ZrN [Fm-3m], (100) surface by an ML model of the study of adsorption in HSE06+D4 (starting from r2SCAN's structures) → adsorption energy of N by HSE06+D4 0.5 eV
Ca2TiSbP3Pt9 [R3m] by ML-r²SCAN → predicted band gap 0.0 eV
Mg3MoN4 [P1], (100)-oriented surface, from the bulk band edges by ML-r²SCAN → ionization energy 4.8 eV
MgPt9Al2 [P4/mmm] by ML-r²SCAN → plasma frequency 4.9 eV
Ag2MnGaSe4 [Fm-3m] by ML-r²SCAN → shear modulus 19 GPa
Rb7RaNb3N7 [P21/m] by ML-r²SCAN → predicted band gap 0.0 eV
TiIr3/GaN(10-10) stack by ML-r²SCAN → interface energy 1.8 J/m²
Cd3Be11S13 [P1], temperature: 300 by ML-r²SCAN → mean lattice thermal conductivity with one isotope of each element at 300 K by the Boltzmann equation in r2SCAN 11 W/(m K)
Sc6Ti7Zn3Cr9Ge6 [Cmmm] by ML-r²SCAN → bulk modulus 98 GPa
Cu2DyCoMnO7 [P4/mmm] by ML-r2SCAN+U (remark: without LO-TO splitting) → top optical phonon 682 cm-1
ScPtP [Pmc21] by ML-HSE → predicted band gap 0.0 eV
SrPuO4 [Pnc2] by ML-r²SCAN (remark: without LO-TO splitting) → top optical phonon 719 cm-1